Rough figures, taken from calculations and perturbed at random

crystal; space group; case; functional; remark; result
4H-SiC; -; Si_C substitutional defect next to interstitial H; approximate HSE06; -; binding energy (positive if they attract) (between neutral defects) 0.11 eV
zinc-blende GaAs; -; nearest-neighbour pair of a single Zn atom replacing Ga and an interstitial H atom; approximate HSE06; -; binding energy (positive if they attract) (Fermi level at mid-gap) 0.98 eV
monoclinic HfO2; P21/c; Sr occupying one Hf site and Si on the Hf sublattice on neighbouring sites; approximate HSE06; the host may rearrange around Si_Hf–Sr_Hf(0); 0/-2 level, VBM-referenced 1.3 eV
β-Ga2O3; -; Be on Ga's site next to N on O's site; approximate HSE06; "Be_Ga–N_O(+2) has rearranged away from the named sites; the host may rearrange around Be_Ga–N_O(+2); Be_Ga–N_O(+1) is lower with its parts further apart"; transition level for +2/+1 relative to the VBM 1.55 eV
silicon; -; extra H atom between lattice sites as a nearest neighbour of an extra N atom between lattice sites; approximate HSE06; -; neutral-state association energy 2.76 eV
wurtzite AlN; P63mc; B on Al's site next to Hf on Al's site; approximate HSE06; -; pair binding energy (B_Al(0) + Hf_Al(-1) → B_Al–Hf_Al(-1)) 0.53 eV
zinc-blende InP; -; Se occupying one P site adjacent to the In vacancy; approximate HSE06; "Se_P–v_In(+1) can rearrange into a lower defect; Se_P–v_In can rearrange into a lower defect; v_In(0) can rearrange into a lower defect; the host may rearrange around v_In(0); v_In can rearrange into a lower defect"; fixed-charge binding energy (q = +1) -0.04 eV
BeO; P63mc; interstitial Co diffusion, wurtzite, charge +1, unpaired electrons: 2; approximate HSE06; -; migration barrier (within the (0 0 1) plane) 0.7 eV
periclase (MgO); -; Ti on Mg's site next to a vacancy of Mg; approximate HSE06; -; complex binding energy, Ti_Mg(+2) + v_Mg(0) → Ti_Mg–v_Mg(+2) 0.6 eV
Si2N2O; Cmc21; migration of interstitial palladium, orthorhombic, charge 0; approximate HSE06; -; kinetic barrier to long-range diffusion (along [0 0 1]) 0.78 eV
CdTe; F-43m; vacancy-mediated In_Cd (V_Cd partner) with charge -1, zinc-blende; approximate r2SCAN; -; long-range migration barrier (in all three dimensions) 1.43 eV
θ-Al2O3; -; complex of the Hf-on-Al substitution and the Si_Al substitutional defect at nearest-neighbour separation; approximate HSE06; -; binding energy associated with Hf_Al(+1) + Si_Al(+1) → Hf_Al–Si_Al(+2) -0.15 eV
ZnO; -; Be on the Zn site paired with a Zn vacancy in charge state -2, wurtzite; approximate HSE06; -; long-range migration barrier (in all three dimensions) 1.84 eV
ZnTe; -; mobile interstitial H with charge +1, zinc-blende; approximate r2SCAN; -; migration barrier (in all three dimensions) 0.77 eV
c-BN; -; single Mg atom replacing B immediately neighbouring substitutional C on the N site; approximate HSE06; -; transition level below conduction band (+1/0) 5.79 eV
hexagonal La2O3; -; H_i defect adjacent to a single La vacancy; approximate HSE06; -; complex binding energy, v_La(-3) + H_i(+1) → v_La–H_i(-2) 1.19 eV
monoclinic ZrO2; P21/c; Sc_Zr-Ta_Zr complex; approximate HSE06; -; reaction energy gain for Sc_Zr(0) + Ta_Zr(+1) → Sc_Zr–Ta_Zr(+1) 0.22 eV
GaN; P63mc; Al_Ga bound to a nearest-neighbour Ga vacancy in charge state -3, wurtzite; approximate r2SCAN; -; energy barrier for diffusion (excluding formation) (within the (0 0 1) plane) 2.59 eV
Hf0.5Zr0.5O2 in hafnia's polar orthorhombic form, with Hf and Zr in alternate (001) planes; -; substitutional La on the Zr site and the W_Hf substitutional defect on neighbouring sites; approximate HSE06; some electrons of La_Zr–W_Hf(-4) may be the host's own; depth of the -3/-4 level below the CBM 0.59 eV
Cu; Fm-3m; migration of interstitial boron, fcc; approximate r2SCAN; -; kinetic barrier to long-range diffusion (in all three dimensions) 0.75 eV
C; Fd-3m; As_C-Sn_C pair; approximate HSE06; As_C–Sn_C(+1) may not be converged; binding energy at E_F = the valence band's top -3.16 eV
SiGe, ordered as zinc blende (the real alloy is random); -; C on Si's site next to interstitial F; approximate HSE06; "the host may rearrange around C_Si–F_i(0); C_Si(0) can rearrange into a lower defect; F_i can rearrange into a lower defect"; E_B (neutral) -0.12 eV
zinc-blende GaSb; -; nearest-neighbor pair of an extra, interstitial H atom and a Sb vacancy; approximate HSE06; "v_Sb–H_i can rearrange into a lower defect; v_Sb can rearrange into a lower defect"; fixed-charge binding energy (q = +2) 1.58 eV
rutile SnO2; -; nearest-neighbour configuration of substitutional Zn on the Sn site and Al substituting for Sn; approximate HSE06; the host may rearrange around Al_Sn–Zn_Sn(0); pair binding energy at total charge 0 1.41 eV